Estimates, from a fitted model

For each compound: ML-estimated energy gap [electron volts]; ML-estimated melting point [K]; ML-estimated high-frequency dielectric constant; ML-estimated formation enthalpy [eV per atom]
NbFeBi<sub>6</sub>O<sub>13</sub> 2.40 1251 6.1 -1.6
mercury(II) phosphide (Hg<sub>3</sub>P<sub>2</sub>) 0.66 666 15 0.01
F<sub>0.99</sub>Cl<sub>0.01</sub> 5.28 97.6 2.3 -0.25
Sr0.1Ba1.9SiSe2S2 3.33 1494 5.0 -1.8
AgSmPbS3 1.70 1283 8 -1.2
monoclinic KLi<sub>2</sub>Br<sub>3</sub>O<sub>9</sub> (space group P2<sub>1</sub>/c, No. 14) 5.63 590 2.8 -0.75
RhSeCl 1.24 1067 9 -0.67
CsKCr<sub>8</sub>O<sub>13</sub> 2.32 2084 4.8 -2.3
ClZn 4.09 563 3.8 -1.2
Pb<sub>2</sub>SI<sub>2</sub> 1.81 823 9 -0.55
ordered CdS<sub>0.5</sub>Te<sub>0.5</sub> 1.66 1349 6.3 -0.62
Na0.05K0.95Br 7.11 953 2.3 -2.0
Cs<sub>2</sub>Hf<sub>0.8</sub>W<sub>0.2</sub>Cl<sub>6</sub> 2.48 953 2.8 -2.2
CsSn(AsS3)2 2.14 826 5.6 -0.54
In<sub>3</sub>KTe<sub>5</sub> 1.44 890 7.3 -0.57
LiAl<sub>0.98</sub>Ga<sub>0.02</sub>B<sub>14</sub> 1.82 2029 8.0 -0.19